Approximate values from a learned model.

With ML-HSE06, we obtain for amorphous Si26.8Sc6.2Al5.8O40.4N20.8 (remark: a learned potential made the glass) an estimated gap with tail states of 4.27 eV.
Calculations on amorphous Ta75La25 oxynitride with 44% N with ML-r2SCAN with HSE06's shift (remark: a learned potential made the glass; this method failed a lab check) yield an estimated Tauc gap of 3.34 eV.
Calculations on KYMgSeS2 [P-1] with ML-r2SCAN yield a bulk modulus of 33.4 GPa.
Calculations on amorphous Nb-Si-O (cation ratio Nb:Si = 53:47) with ML-r2SCAN+rVV10 (remark: a learned potential made the glass) yield a Young's modulus of 59 GPa.
Calculations on amorphous (Al0.83Bi0.17)2O3 with ML-r2SCAN with HSE06's shift (remark: a learned potential made the glass; this method failed a lab check) yield an estimated Tauc gap of 4.38 eV.
With ML-r2SCAN+rVV10 with HSE06 band edges, we obtain for antisite rubidium on the cadmium sublattice (Rb_{Cd}) in RbCd2AlTe4 [I-42m] (growth conditions giving the lowest defect formation energy) (remark: further charges may be stable) a formation energy with Fermi level in mid gap of 1.21 eV.
Calculations on amorphous Zr-Nb-Y-Ta-O (cation ratio Zr:Nb:Y:Ta = 39:31:21:9) with ML-r2SCAN+rVV10 (remark: a learned potential made the glass) yield a Young's modulus of 111 GPa.
With ML-HSE06, we obtain for a (1 0 1) slab of SnO2 (tin dioxide) [I41/amd] (from the bulk band edges) an ionization energy of 8.91 eV.
With ML-r2SCAN, we obtain for amorphous Si34.6Sr2.2O46.8N16.4 (remark: a learned potential made the glass) a static dielectric constant of 5.63.
With ML-r2SCAN+rVV10 with HSE06 band edges, we obtain for a Cu(110) contact to single-layer antimonene (remark: this method failed a lab check) an electron barrier of 0.67 eV.
Calculations on amorphous Sn56Ga25Ge19 oxide with ML-r2SCAN+rVV10 (remark: a learned potential made the glass) yield a Young's modulus of 117 GPa.
Calculations on the (100) surface of Sc2CuSi [Pmc21] with ML-r2SCAN yield a surface energy of 1.51 J/m2.
Calculations on the junction between BiScO3 and PbHfO3, coherently strained to (001)-oriented BiScO3 with an ML model of a dielectric-dependent hybrid+SOC (remark: this method failed a lab check) yield a hole barrier from the first layer into the second of -0.08 eV.
With ML-r2SCAN with HSE06 band edges, we obtain for a vacant oxygen site (Va_{O}) in Ca3Ga2Si3O12 garnet (remark: further charges may be stable) a transition level above valence band (+1/0) of 3.51 eV.
Calculations on the (10-10) surface of Sc10V9As9P3 [P-62m] with ML-r2SCAN yield an adsorption energy of CH3 by r2SCAN of -0.38 eV.
Calculations on Fm-3m KCl(100) on F-43m BN(110) with ML-r2SCAN+rVV10 with HSE06 band edges yield a valence offset (film less substrate) of 0.25 eV.